According to ML-r²SCANh, O7Si2Te in Pa-3 has an electronic permittivity of 2.66.

At the ML-r2SCAN level, disodium dimolybdate in Cmc21 shows an electronic permittivity of 4.30.

According to ML-r²SCANh, GeO6Sn2 in P42/mnm has an electronic permittivity of 3.94.

According to ML-r2SCAN, C8H7ClO in P212121 has an electronic permittivity by r2SCAN of 2.90.